## Cu4AlO3 (space group P4/mmm)
ML-r2SCAN results
volume-normalized absorption cross section of a small nanosphere in water (700–1350 nm): 10 μm²/μm³

## HfScNi4Al2 (space group P4/mmm)
ML-r2SCAN results
volume-normalized absorption cross section of a small nanosphere in water (700–1350 nm): 9 μm²/μm³

## HfSbAs (space group P4/nmm)
ML-r2SCAN results
volume-normalized absorption cross section of a small nanosphere in water (700–1350 nm): 4.8 μm²/μm³

## Ca2NiTi (space group P21/m)
ML-r2SCAN results
volume-normalized absorption cross section of a small nanosphere in water (700–1350 nm): 6.7 μm²/μm³

## Ru4Ga8Ca3Ba3 (space group C2/m)
ML-r2SCAN results
volume-normalized absorption cross section of a small nanosphere in water (700–1350 nm): 6.8 μm²/μm³

## Zn10BiCa (space group Pmmm)
ML-r2SCAN results
volume-normalized absorption cross section of a small nanosphere in water (700–1350 nm): 3.0 μm²/μm³

## SnAg6Sb (space group Pmm2)
ML-r2SCAN results
volume-normalized absorption cross section of a small nanosphere in water (700–1350 nm): 4.7 μm²/μm³

## SnIn3Cu (space group C2/m)
ML-r2SCAN results
volume-normalized absorption cross section of a small nanosphere in water (700–1350 nm): 1.6 μm²/μm³

## Zn6Au5Co (space group P2/m)
ML-r2SCAN results
volume-normalized absorption cross section of a small nanosphere in water (700–1350 nm): 3.1 μm²/μm³

## Cu2ScNaGe2 (space group P-3m1)
ML-r2SCAN results
volume-normalized absorption cross section of a small nanosphere in water (700–1350 nm): 7.1 μm²/μm³

## GaPd2Mg4 (space group P63/mmc)
ML-r2SCAN results
volume-normalized absorption cross section of a small nanosphere in water (700–1350 nm): 3.3 μm²/μm³

## YRuIn4 (space group Pmma)
ML-r2SCAN results
volume-normalized absorption cross section of a small nanosphere in water (700–1350 nm): 3.7 μm²/μm³